Approximate values from a learned model (not first-principles results).

Ti3V (space group Fm-3m) by ML-r²SCAN → orientation-averaged linear expansion coefficient α(300 K) 8.7 ppm/°C
largely disordered Ca$_3$Rh–amorphous Al$_2$O$_3$ interface by ML-r²SCAN (remark: a learned potential made the glass; this method failed a lab check) → Φ$_m$,eff 3.19 eV
LaSbP$_4$Se$_5$ (space group P-1, triclinic), at 300 K by ML-r²SCAN → monoisotopic lattice thermal conductivity 0.91 W/m-K
MgZn$_5$Ga$_2$Ag$_5$ (space group P6mm, hexagonal) by ML-r²SCAN → bulk modulus B 87 GPa
CsYAg$_4$I$_8$ (space group P1, triclinic) by ML-r2SCAN+rVV10 → formation energy -0.86 eV atom⁻¹
Cs$_2$WSe$_2$S$_2$ (space group Pnma, orthorhombic) by ML-HSEsol → predicted energy band gap 2.59 eV
Li$_8$PbSe$_6$ (space group R-3, rhombohedral), C atom occupying a Se lattice site (C$_{Se}$) by ML-HSE06 (remark: further charges may be stable) → (+1/0) defect level above the top of the valence band 1.22 eV
2L-MnBi$_2$Te$_4$ by ML-r2SCAN+rVV10 (remark: this method failed a lab check) → work of separation 0.301 J m⁻²
AlLa–amorphous Al$_2$O$_3$ interface by ML-r²SCAN (remark: a learned potential made the glass; this method failed a lab check) → Φ$_m$,eff 3.37 eV
Y$_3$FeO (space group Pm-3m, cubic) by ML-r2SCAN+U → bulk modulus B 81 GPa
K0.5Na0.5NbO3/CaZr0.25Sn0.75O3 on BaTiO3(001) by an ML model of a dielectric-dependent hybrid + SOC (remark: this method failed a lab check) → CBM of CaZr$_{0.25}$Sn$_{0.75}$O$_3$ relative to K$_{0.5}$Na$_{0.5}$NbO$_3$ 1.89 eV
NiZn/O-terminated diamond(111) Schottky contact by ML-r²SCAN → energy per unit interface area -2.56 J m⁻²
Ru (space group P6$_3$/mmc, hexagonal), dilute solid solution of gold by ML-r²SCAN → enthalpy of solution from the pure element 1.45 eV
ordered Rb$_{0.5}$K$_{0.5}$Se (space group P-62m, hexagonal) by ML-r2SCAN+rVV10 → effective mass of a hole (m*$_h$) 2.41 mₑ
interface between CuAu(101) and tugarinovite-type MoO$_2$(−101) by ML-r2SCAN+rVV10 (remark: this method failed a lab check) → work of separation 0.84 J m⁻²
NaAg$_3$In$_2$ (space group C2/m, monoclinic) by ML-r²SCAN → plasma frequency 5.36 eV
In$_2$PdRh(131) surface (space group C2/m, monoclinic) by ML-r2SCAN+rVV10 → electron work function 4.60 eV
Bi$_3$Pd$_3$O$_{11}$(100) surface (space group Pn-3, cubic) by an ML model of the study of adsorption in HSE06 (starting from r2SCAN's structures) → CO adsorption energy (HSE06) -0.93 eV
Na$_2$CaSi (space group F-43m, cubic) by ML-r²SCAN (remark: without LO-TO splitting) → top zone-centre optical mode 235 1/cm
K$_2$RbNa$_2$GaF$_9$ (space group Amm2, orthorhombic) by ML-HSE06 → predicted energy band gap 0.87 eV
Tl$_2$CaHgF$_6$ (space group Fm-3m, cubic) by ML-r2SCAN+rVV10 → bulk modulus B 65 GPa
ordered Cd$_{0.5}$Zn$_{0.5}$Te(001) surface (space group Pmn2$_1$, orthorhombic), from the bulk band edges by ML-HSE06 → ionization potential (IP) 5.51 eV
amorphous Zn$_{0.19}$Te$_{0.81}$ by ML-r2SCAN+rVV10 (remark: a learned potential made the glass) → ΔE$_{form}$ -0.05 eV atom⁻¹
VIr$_3$/SiGe(001) Schottky contact by ML-r²SCAN → energy per unit interface area 0.23 J m⁻²
P-3m1 Nd2O3(01-11) on P42/nmc ZrO2(001) by ML-r2SCAN+rVV10 with HSE06 band edges (remark: 4f levels left out) → VBM of Nd$_2$O$_3$ relative to ZrO$_2$ 1.25 eV
CuTeSeI (space group P2$_1$/c, monoclinic) by ML-HSE06 → predicted energy band gap 1.73 eV
Ac$_4$NSe$_3$(201) surface (space group Cmmm, orthorhombic) by ML-BEEF-vdW, on RPBE's structures → BEEF-vdW-computed energy of adsorption for CO -1.28 eV
amorphous Hf$_{0.9}$P$_{0.1}$O$_{2.05}$/GaSb interface by ML-r2SCAN with hybrid band edges (remark: a learned potential made the glass; this method failed a lab check) → CBM of Hf$_{0.9}$P$_{0.1}$O$_{2.05}$ relative to GaSb 2.49 eV
Pnnm In4Se3(010) on C2/m AlWO4(20-1) by ML-r2SCAN+rVV10 with HSE06 band edges → VBM of In$_4$Se$_3$ relative to AlWO$_4$ 1.97 eV
ScMn$_6$FeSi$_3$ (space group P4/nmm, tetragonal), neutral Si vacancy (V$_{Si}$), Si-rich by ML-r²SCAN → formation enthalpy 2.78 eV
RaIrF6 (space group R-3), (11-20) surface by ML-RPBE → carbon adsorption energy calculated with the RPBE functional 4.25 eV
monolayer InSe on ZrTe2 by ML-r2SCAN+rVV10 with HSE06 band edges (remark: this method failed a lab check) → Schottky barrier Φ$_n$ 0.95 eV